Within ML-r2SCAN, the (010) facet of MgSn2O5 (magnesium tin oxide) (space group Cc) is found to have an ionization energy of 6.78 eV. crystalline W3YN4 on amorphous Al2O3 was studied in ML-r2SCAN (remark: a learned potential made the glass), where its unrelaxed work of separation equals 1.62 J/m². ZrSnS2 (zirconium tin sulfide) (space group Pmmm) was studied in ML-r2SCAN, where its shear modulus equals 24.7 GPa. amorphous Co81B11Mo8 was studied in ML-r2SCAN (remark: a learned potential made the glass), where its formation energy equals 0.12 eV/atom.